Machine-learning estimates, not calculations

With ML-predicted r2SCAN+rVV10, we obtain for P63/mmc Ti2AlN(0001) on P-3m1 Ge2As2Te5(0001) (remark: this method failed a lab check: work of separation) a work of separation W_sep of 2.4 J m-2. With ML-predicted r2SCAN+rVV10, we obtain for P4₂/mnm SnO₂ (110) on a F-43m ErAuSn (110) substrate a work of separation W_sep of 2.2 J m-2. Calculations on C2/m NbTe2(20-1) on Im-3m Mo(100) with ML-predicted r2SCAN+rVV10 yield a work of separation W_sep of 2.4 J m-2. Calculations on C2/m Nb₂Se (001) on a P-3m1 CaMg₂N₂ (10-11) substrate with ML-predicted r2SCAN+rVV10 (remark: this method failed a lab check: work of separation) yield a work of separation W_sep of 1.4 J m-2. Calculations on Im-3m Nb (111) on a P6/mmm ThNi₂ (10-10) substrate with ML-predicted r2SCAN+rVV10 yield a work of separation W_sep of 5 J m-2. With ML-predicted r2SCAN+rVV10, we obtain for Pm-3m MgAu (111) on a Fd-3m Si (100) substrate (remark: this method failed a lab check: work of separation) a work of separation W_sep of 2.2 J m-2. With ML-predicted r2SCAN+rVV10, we obtain for I-42d CuGaSe2(101) on F-43m InP(110) a work of separation W_sep of 0.9 J m-2. Calculations on P6₂22 NbSi₂ (10-10) on an Imma Ca₃GeO (121) substrate with ML-predicted r2SCAN+rVV10 (remark: this method failed a lab check: work of separation) yield a work of separation W_sep of 2.1 J m-2. With ML-predicted r2SCAN+rVV10, we obtain for Immm V₃B₄ (110) on a Pm-3m BaZrO₃ (100) substrate (remark: this method failed a lab check: work of separation) a work of separation W_sep of 2.4 J m-2. With ML-predicted r2SCAN+rVV10, we obtain for R-3m SnSb₂Te₄ (0001) on a Pmn2₁ Ag₃PSe₄ (110) substrate a work of separation W_sep of 0.2 J m-2. Calculations on P2₁/m TaS₃ (10-2) on a P-6m2 ZrTe (11-20) substrate with ML-predicted r2SCAN+rVV10 yield a work of separation W_sep of 0.8 J m-2. With ML-predicted r2SCAN+rVV10, we obtain for P6₃mc CdSe (0001)A on a Pnma MgB₄ (100) substrate a work of separation W_sep of 0.7 J m-2. With ML-predicted r2SCAN+rVV10, we obtain for I4₁/amd MoB (001) on a F-43m YNiBi (110) substrate (remark: this method failed a lab check: work of separation) a work of separation W_sep of 2.7 J m-2. Calculations on P6₃/mmc Hf (10-11) on a P4/mmm NbIr (110) substrate with ML-predicted r2SCAN+rVV10 yield a work of separation W_sep of 5 J m-2. With ML-predicted r2SCAN+rVV10, we obtain for Fm-3m CdO (100) on a Cmce KO (110) substrate a work of separation W_sep of 0.7 J m-2. Calculations on Fm-3m BaS (100) on an I4/mmm Ca₄Bi₂O (001) substrate with ML-predicted r2SCAN+rVV10 yield a work of separation W_sep of 1 J m-2.